Estimated by a model fitted to DFT

{"formula": "P2₁3 CoSi(110)/P6/mmm AlB₂(101̄1) interface", "xc": "ML-predicted r2SCAN+rVV10", "W_sep [J/m2]": 2.4}
{"formula": "I4/mmm Pt2Si(100) on Pmn21 Cu2MgSiS4(010)", "xc": "ML-predicted r2SCAN+rVV10", "remark": "this method failed a lab check: work of separation", "W_sep [J/m2]": 1.1}
{"formula": "Cmcm Hf₃AlN(010)/I4/mmm Cs₂HgO₂(001) interface", "xc": "ML-predicted r2SCAN+rVV10", "remark": "this method failed a lab check: work of separation", "W_sep [J/m2]": 0.8}
{"formula": "Pm3̄n Nb₃Ge(110)/P2₁2₁2 Pd₇Se₄(010) interface", "xc": "ML-predicted r2SCAN+rVV10", "W_sep [J/m2]": 4.6}
{"formula": "I4₁md NbAs(001)/Pnma ZrPtGe(100) interface", "xc": "ML-predicted r2SCAN+rVV10", "W_sep [J/m2]": 4.2}
{"formula": "Fm3̄m Cs₂PtCl₆(111)/P3̄m1 HfS₂(0001) interface", "xc": "ML-predicted r2SCAN+rVV10", "W_sep [J/m2]": 0.2}
{"formula": "Fm3̄m ZrN(100)/R3̄m Y₂C(0001) interface", "xc": "ML-predicted r2SCAN+rVV10", "W_sep [J/m2]": 1.7}
{"formula": "Pm3̄m YAg(111)/Pmmn Cu₃Al(100) interface", "xc": "ML-predicted r2SCAN+rVV10", "W_sep [J/m2]": 2.6}
{"formula": "P4/mbm Hf₃Ge₂(110)/P2₁/c La₂SiO₅(101̄) interface", "xc": "ML-predicted r2SCAN+rVV10", "remark": "this method failed a lab check: work of separation", "W_sep [J/m2]": 1.7}
{"formula": "Cmc2₁ Cs₂Se₃(110)/Fddd RuGa₂(001) interface", "xc": "ML-predicted r2SCAN+rVV10", "W_sep [J/m2]": 0.9}
{"formula": "Cmcm ZrSi(111)/Cmcm V₂B₃(010) interface", "xc": "ML-predicted r2SCAN+rVV10", "W_sep [J/m2]": 3.5}
{"formula": "I4/mcm CoSn₂(110)/P6₃/mmc ZrNi₃(0001) interface", "xc": "ML-predicted r2SCAN+rVV10", "W_sep [J/m2]": 3.3}
{"formula": "Pm3̄m TbZn(100)/R3̄m BaGeF₆(101̄0) interface", "xc": "ML-predicted r2SCAN+rVV10", "remark": "this method failed a lab check: work of separation", "W_sep [J/m2]": 2.5}
{"formula": "P4₂/mnm CrO₂(110)/Pm3̄m RuAl(110) interface", "xc": "ML-predicted r2SCAN+rVV10", "W_sep [J/m2]": 2.5}
{"formula": "P4/mbm YB₄(001)/P6̄m2 MoC(101̄0) interface", "xc": "ML-predicted r2SCAN+rVV10", "W_sep [J/m2]": 3.3}
{"formula": "P6₃/mmc Al₅C₃N(0001)/Fm3̄m K₂O(111) interface", "xc": "ML-predicted r2SCAN+rVV10", "W_sep [J/m2]": 0.4}